Estimates, from a fitted model

Columns: ML-estimated hardness H [GPa]; ML-estimated bulk modulus K [GPa]
Zr0.05Hf0.95W2: 10.0 240
V2CuH5S: 3.64 77
Fe2.01Sr0.021Mn0.009Mo2.98O8: 6.2 140
Nb0.98Hf0.02B1.99: 24.6 300
SC2: 3.11 11
Nb0.2Hf0.8N0.93: 22.7 270
Lu3Te4Ta: 2.20 57
Ta0.96Re0.04: 2.31 210
Zr5Si4: 12.6 140
MgAs2: 3.43 41
Mn1.48Co0.52Ge: 5.3 100
MgS2: 4.26 68
NbCuSi: 9.9 180
Hf0.05Nb0.95C0.93: 19.6 290
HfCu4As8: 5.1 80
DyAlB4: 18.7 180